Output of a DFT surrogate for materials that may not exist.

According to ML-r2SCAN+rVV10, Na6H4Se in Cmcm has a hole mass of 2.45 m₀.
According to ML-r2SCAN+rVV10, ZrO2-Al2O3-SiO2 glass (24.9 mol% SiO2 and 13 mol% Al2O3, balance ZrO2) (remark: a learned potential made the glass) has a density ρ of 4.32 g cm⁻³.
According to ML-HSEsol, LiInSn2Te6 in Cc (remark: without LO-TO splitting) has a top zone-centre optical mode of 271 cm-1.
At the ML-DFT-r2SCAN level, hexagonal Co2Sb5 in P63/mmc shows an incompressibility of 89 GPa.
At the ML-DFT-r2SCAN level, a (105) slab of tetragonal YGa2 in I41/amd shows a surface energy γ of 1.24 J m⁻².
At the ML-r2SCAN with hybrid band edges level, amorphous Hf0.9Sr0.1O1.9 on AlGaAs2 (remark: a learned potential made the glass; this method failed a lab check) shows a CBO (Hf0.9Sr0.1O1.9 relative to AlGaAs2) of 1.38 eV.
At the ML-r2SCAN+rVV10 level, a (100) slab of orthorhombic LaZnInS3 in Pnma (from the bulk band edges) shows an ionization potential of 5.04 eV.
At the ML-r2SCAN+rVV10 with HSE06 band edges level, a Na atom occupying a Zn lattice site (Na_Zn) in tetragonal AgZn2AlTe4 in I-42m (at the allowed chemical potentials that minimize its formation energy) (remark: further charges may be stable) shows a formation energy with the Fermi level at midgap of 0.27 eV.